Rough figures, taken from calculations and perturbed at random

## monoclinic zirconia (P2_1/c, monoclinic), (Si_{Zr} + Ca_{Zr}) complex
approximate HSE06 results
remark: the host may rearrange around Ca_Zr–Si_Zr(0)
transition level above valence band (0/-2): 1.49 eV

## monoclinic hafnium oxide (P2_1/c, monoclinic), (Cu_{i} + C_{O}) complex
approximate HSE06 results
remark: C_O–Cu_i(+5) may not be converged; the host may rearrange around C_O–Cu_i(+4); a level of C_O–Cu_i may be missing
transition level above valence band (+5/+4): 2.47 eV